Estimates, from a fitted model

For each compound: ML-estimated mean atomic volume [Å³]; ML-estimated highest phonon frequency [meV]; ML-estimated enthalpy of formation [eV per atom]; ML-estimated thermal conductivity [W/mK]
FeZn4 | 14.06 31.5 -0.04 20.6
ScLaBi2O6 (R-3) | 15.04 81.0 -2.5 1.22
SrSbClO2 | 19.06 78.6 -2.3 1.48
Si2Pr3S4BrO4 | 19.01 113 -2.7 1.33
yttrium difluoride (YF2) | 14.71 50.0 -3.7 10.0
CsCoH5Cu2P2O6 | 13.07 296 -1.3 1.31
Eu(AlS2)2 | 22.9 60.3 -1.8 1.95
Dy0.28Te24Sb6.72I10 | 36.0 23.1 -0.14 0.62
SrTa2La2O9 | 14.24 106 -3.5 1.44
CuC4H8SOBr | 11.17 412 -0.21 1.33
SmCl3O12 | 13.54 153 -0.66 1.62
V2Sb2PbO8F2 (C2/m) | 13.51 113 -2.1 1.51
WC3OS2Br7 | 26.6 168 -0.27 1.30
NiFeLa | 18.51 27.7 -0.17 7.3
Ag3Zn4PrO12 | 12.00 81.2 -1.2 2.67
Sn2Ni6Sr5O15 | 12.53 82.3 -2.1 2.89
Zr2.4Ta0.6Ni | 19.18 29.1 -0.29 6.6
K3PS3O | 25.2 118 -1.5 0.79
PdSWO5F2 | 14.80 148 -1.7 2.21
Sn2PdCl6 | 26.5 42.8 -1.0 0.88
Ba3SeO5 | 18.48 90.3 -2.5 1.35
BeLiSi3HO8 | 10.75 222 -2.9 3.26
NdPdMg | 22.7 28.0 -0.66 11.6
Sr2CoO2Ni2S2 | 15.41 68.8 -1.6 2.76
Sn3Ba4CsS10Br (P6_3) | 30.1 49.9 -1.6 0.59
Cs13OsO6 | 35.4 42.5 -1.1 0.77
nickel(IV) oxide (NiO2) (P-3m1) | 9.81 80.3 -0.8 71
CuEuSr2Ge2 | 27.8 26.7 -0.66 1.52
K2O7P4 | 16.75 135 -2.2 2.61
KFeH12C4Se | 10.47 359 -0.19 1.91
Ge7Rb44P23 | 34.3 43.4 -0.47 0.68
RbH5P6O6I2 | 18.22 306 -1.0 1.53